Formula	Space group	System	Theory	Remark	Result
CsAuUTe3	Cmcm	-	ML-HSE06	-	estimated energy band gap 1.4 eV
LaMg(100) (Pm-3m)/CdS(10-10) (P6_3mc) stack	-	-	ML-r2SCAN+rVV10 with HSE06 band edges	this method failed a lab check	Schottky barrier Φ_n 0.0 eV
BaMn2(PO4)2	P-1	-	ML-r2SCAN+U, without spin-orbit coupling, averaged at 300 K, over all directions	-	mean hole effective mass m_h* 15 mₑ
HfN4W	Pbam	-	ML-r2SCAN	-	ion-clamped dielectric constant 13
Ge9O24Zn7	P1	-	an ML model of an optimally tuned hybrid with spin-orbit coupling	-	estimated energy band gap 4.0 eV
SrBi2O6	P-31m	(0001) surface	ML-r2SCAN	-	ionization potential 5.7 eV
Ta2Si(101) (I4/mcm)/Ga2O3(100) (C2/m) stack	-	-	ML-r2SCAN+rVV10	this method failed a lab check	separation work 1.6 J/m2
BaSrTi2O6(100) (I4mm) [perovskite (110)] grown on La3TaO7(001) (Cmcm)	-	-	ML-r2SCAN+rVV10 with HSE06 band edges	-	valence band offset E_v(BaSrTi2O6) − E_v(La3TaO7) -0.3 eV
Al4Mn7MoTi8(10-11) surface	P-3	-	ML-RPBE	-	DFT-RPBE adsorption energy E_ads of H -0.8 eV
Al3Mg2Pd	R-3m	-	ML-r2SCAN	-	plasma frequency 6.1 eV
HfNi4Sb4Ti2	I-42m	-	ML-r2SCAN	without LO-TO splitting	highest-frequency Γ mode without LO–TO splitting 271 cm⁻¹
α-Ga2O3(0001)/Rh interface	-	-	ML-r2SCAN with HSE06 band edges	this method failed a lab check	Schottky barrier Φ_n 1.5 eV
Ca2CuIrN	P4/mmm	-	ML-r2SCAN, from the Fermi surface	-	mean plasma energy ħω_p 4.9 eV
EuBi	C2/m	(100) surface	ML-r2SCAN	-	surface energy per unit area 0.5 J/m2
NbN(10-10) (P-6m2)/Tl2PtCl6(100) (Fm-3m) stack	-	-	ML-r2SCAN+rVV10 with HSE06 band edges	this method failed a lab check	Schottky barrier Φ_n 1.5 eV
TaB2(0001) (P6/mmm)/Ba3SiO5(001) (I4/mcm) stack	-	-	ML-r2SCAN+rVV10 with HSE06 band edges	this method failed a lab check	Schottky barrier Φ_n 3.3 eV